Estimates, from a fitted model

# ML-estimated Debye temperature [K]; ML-estimated Young's modulus [GPa]; ML-estimated linear thermal expansion coefficient [10⁻⁶/K]; ML-estimated thermal conductivity [W/(m K)]
N1 Re2 Si1 Y1 340, 260, 7.0, 10.3
EuOs4As12 330, 180, 8.7, 3.79
Gd0.6Y0.4NiSn 270, 120, 13.3, 13.2
Au₀.₁₄Pd₀.₈₆Te₂ 210, 72, 13.8, 14.2
B₂.₄Mo₅P₀.₆ 500, 380, 7.5, 23.5
Pt₂Pd₀.₇Fe₀.₃ 260, 210, 10.4, 36.2
Mn2Mo0.4Ru0.6Ge4 420, 200, 13.2, 4.39
Ca₀.₄Sr₀.₆Pd₃P 230, 120, 14.6, 14.9
C1 Ga1 N1 Ti3 660, 310, 8.4, 18.7
SmPt0.72Si1.28 310, 150, 10.8, 13.6
Cr1.8Fe0.2GeC 510, 230, 11.1, 8.4
Ag3 Bi2 Fe1 O6 220, 71, 8.6, 1.17
Sr₂CuS₀.₆₇W₀.₃₃O₆ 370, 110, 11.3, 2.03
Zr2.2Ni2B0.8 360, 170, 9.6, 11.3
In9 Mn26 Zn8 330, 130, 16.2, 11.7
Ag₀.₇₆Mg₀.₂₄ 220, 70, 20.6, 240